Estimated by a model fitted to DFT

crystal  functional  remark  result
cubic indium arsenide (110)/rhombohedral cesium germanium iodide (11-20)  ML-estimated r²SCAN+rVV10  -  ideal work of separation (W_sep) 0.32 J m⁻²
rhombohedral Ba3W2O9 (01-12)/orthorhombic barium magnesium fluoride (010)  ML-estimated r²SCAN+rVV10  -  ideal work of separation (W_sep) 0.67 J m⁻²
P63/mmc Hf(10-10) on I4/mcm Ir3Si(001)  ML-estimated r²SCAN+rVV10  -  ideal work of separation (W_sep) 6.02 J m⁻²
N-terminated tungsten carbide-type tantalum nitride (0001) with an yttrium (0001) overlayer  ML-estimated r²SCAN+rVV10  this method has passed no lab check, and failed one on pairs that react  separation work 6.45 J m⁻²
rhombohedral arsenic (0001)/cubic NbIr3 (110)  ML-estimated r²SCAN+rVV10  -  ideal work of separation (W_sep) 2.87 J m⁻²
hexagonal niobium nitride (10-10)/orthorhombic FeAl6 (111)  ML-estimated r²SCAN+rVV10  -  ideal work of separation (W_sep) 2.1 J m⁻²
Pm-3m HoTl(110) on I4/m Nb5Te4(100)  ML-estimated r²SCAN+rVV10  -  ideal work of separation (W_sep) 1.06 J m⁻²
Fm-3m Au(111) on Pm-3m Ti3AlN(100)  ML-estimated r²SCAN+rVV10  -  ideal work of separation (W_sep) 3.04 J m⁻²
tetragonal Ba2TiSi2O8 (100)/hexagonal zinc oxide (11-20)  ML-estimated r²SCAN+rVV10  -  ideal work of separation (W_sep) 0.77 J m⁻²
orthorhombic dinickel silicide (100)/cubic gallium phosphide (111)B  ML-estimated r²SCAN+rVV10  this method failed a lab check: work of separation  ideal work of separation (W_sep) 2.89 J m⁻²
Im-3m Nb(110) on R-3m BaTiF6(11-20)  ML-estimated r²SCAN+rVV10  this method failed a lab check: work of separation  ideal work of separation (W_sep) 0.81 J m⁻²
rhombohedral PdCoO2 (01-12)/cubic silver (111)  ML-estimated r²SCAN+rVV10  -  ideal work of separation (W_sep) 1.61 J m⁻²
hexagonal yttrium fluorosulfide (0001)/rhombohedral RbSmO2 (10-14)  ML-estimated r²SCAN+rVV10  -  ideal work of separation (W_sep) 1.13 J m⁻²
orthorhombic SrSi6N8 (010)/orthorhombic distrontium silicide (010)  ML-estimated r²SCAN+rVV10  -  ideal work of separation (W_sep) 1.71 J m⁻²
cubic erbium arsenide (100)/orthorhombic cobalt monoboride (110)  ML-estimated r²SCAN+rVV10  -  ideal work of separation (W_sep) 2.48 J m⁻²
aluminum fluoride (10−10) with a lead (111) overlayer  ML-estimated r²SCAN+rVV10  this method failed a lab check: a work of adhesion's change between two substrates  separation work 0.22 J m⁻²